crystal & symmetry & case & theory & remark & result \\
\hline
amorphous Nb66Fe34 oxide & - & - & ML-r2SCAN+rVV10 & a learned potential made the glass & formation energy per atom (E$_{form}$) -2.7 eV/atom \\
CuP5Se8 & F-43m & (310) surface & ML-RPBE & - & DFT (RPBE) adsorption energy for H* 0.0 eV \\
V$_2$TiN$_2$ & #12 & - & ML-DFT (r2SCAN) & - & estimated bandgap energy 0.0 eV \\
ordered ReGa$_{0.5}$Al$_{0.5}$Si & #99 & - & ML-hybrid DFT (HSE06) & - & estimated bandgap energy 0.9 eV \\
GaSnF5 & Immm & - & ML-r2SCAN+U & - & estimated bandgap energy 3.5 eV \\
Y$_{0.5}$Bi$_{0.5}$ScO$_3$/KNbO$_3$ heterojunction on a (001) LaYO$_3$ substrate & - & - & an ML model of a dielectric-dependent hybrid with spin–orbit coupling & this method failed a lab check & valence-band offset (Y$_{0.5}$Bi$_{0.5}$ScO$_3$ minus KNbO$_3$) 0.3 eV \\
LaMg gate on amorphous SiO$_2$ & - & - & ML-DFT (r2SCAN) & a learned potential made the glass & unrelaxed work of separation 2.4 J/m2 \\
Ti2CdGa4Pt6Au & P-62m & neutral Au vacancy, Au-rich & ML-DFT (r2SCAN) & - & ΔE$_f$ 0.8 eV \\
bilayer CuI & - & - & ML-r2SCAN+rVV10 & this method failed a lab check & work of adhesion 0.26 J/m2 \\
RbWO$_2$F$_3$ & #74 & - & ML-DFT (r2SCAN) & - & effective mass of a hole (m*$_h$) 4 mₑ \\
BaSnO$_3$/PbTiO$_3$ heterojunction on a (001) Ba$_{0.5}$Sr$_{0.5}$Sn$_{0.25}$Ge$_{0.75}$O$_3$ substrate & - & - & an ML model of a dielectric-dependent hybrid with spin–orbit coupling & this method failed a lab check & valence-band offset (BaSnO$_3$ minus PbTiO$_3$) -1.7 eV \\
In$_{0.5}$Al$_{0.1875}$Ga$_{0.3125}$As/InAlAs (In content 31.25%) heterojunction on a (001) GaAs substrate & - & - & ML-HSE06 with spin–orbit coupling & this method failed a lab check & conduction-band offset (In$_{0.3125}$Al$_{0.6875}$As minus In$_{0.5}$Al$_{0.1875}$Ga$_{0.3125}$As) 0.4 eV \\
(0 0 1)-oriented Sr$_2$CaGe$_6$S$_6$N$_6$ surface & #15 & from the bulk band edges & ML-DFT (r2SCAN) & - & E$_{vac}$ − E$_{VBM}$ 5.6 eV \\
Pnma Ni3B(011) on P63/mmc MnTe(0001), fit 3 & - & - & ML-r2SCAN+rVV10 & this method failed a lab check & interfacial work of separation 2.1 J/m2 \\
PtGe deposited on AlGaSb$_2$(110) & - & - & ML-DFT (r2SCAN) & - & energy per unit interface area 0.2 J/m2 \\
MgPt5Sn & P4/mmm & Mg and Pt on each other's sites, charge: 0 & ML-DFT (r2SCAN) & - & swap energy ΔE$_{swap}$ for two nearby atoms 1.2 eV \\